Neither calculated nor measured, every value below is a machine-learned model's estimate of what the named method would find. Some random noise has been added.

System: the complex formed by a Nb interstitial defect and a vanadium interstitial defect in orthorhombic HfO2 (#29); functional: ML-predicted HSE06 hybrid DFT; association energy (positive if bound) for neutral defects: 1.1 eV.
Q: What is the ML-predicted r2SCAN meta-GGA segregation energy per dopant atom for Na at an interstitial site at the plane of contact between vanadium and SiGe(110) (remark: an idealized interface)? A: -0.6 eV.
Applied to Ga on the Si sublattice at the junction of niobium-tin and silicon(110) (remark: an idealized interface), ML-predicted r2SCAN meta-GGA gives the interface segregation energy (referenced to the dopant inside the semiconductor, negative if the best interface site attracts it) as -1.1 eV.
For S occupying one Si site at the silicon(001) face beneath a layer of BaGe6 (remark: an idealized interface), the dopant segregation energy (best interface site relative to the semiconductor interior, negative if the interface is preferred) expected from ML-predicted r2SCAN meta-GGA is -3.65 eV.
The value we adopt for the ML-predicted HSE06 hybrid DFT Eb (neutral pair from neutral constituents, energy released on pairing) of Co on Zn's site next to interstitial Zn in zinc-blende ZnSe (F-43m) is 1.65 eV.
